Properties predicted by machine learning for known or invented materials.

We ran ML-DFT (r2SCAN) on tetragonal Co<sub>3</sub>Ga<sub>4</sub> (P4/mmm, tetragonal) and found that its solar absorptance at zero transmittance is 47.1 %.

We ran ML-DFT (r2SCAN) on monoclinic ZrSc<sub>37</sub>ZnIn<sub>4</sub>Co<sub>18</sub> (Pm, monoclinic) and found that its solar absorptance at zero transmittance is 44.9 %.

When hexagonal Y<sub>3</sub>Zr<sub>3</sub>Au<sub>2</sub>In (P-62m, hexagonal) is calculated with ML-DFT (r2SCAN), the solar absorptance at zero transmittance is 43.2 %.

We ran ML-r2SCAN+rVV10 on tetragonal NpSnSb<sub>2</sub> (P4/mmm, tetragonal) and found that its solar absorptance at zero transmittance is 32.2 %.

When hexagonal PaNi<sub>2</sub>Ir<sub>3</sub> (P6/mmm, hexagonal) is calculated with ML-DFT (r2SCAN), the solar absorptance at zero transmittance is 32.6 %.

When Ta3Si (Pmmn) is calculated with ML-DFT (r2SCAN), the solar absorptance at zero transmittance is 42.0 %.

When hexagonal CaAl<sub>2</sub>Si<sub>2</sub> (P6<sub>3</sub>/mmc, hexagonal) is calculated with ML-DFT (r2SCAN), the solar absorptance at zero transmittance is 57.7 %.

When monoclinic In<sub>7</sub>V<sub>3</sub> (C2/m, monoclinic) is calculated with ML-DFT (r2SCAN), the solar absorptance at zero transmittance is 38.5 %.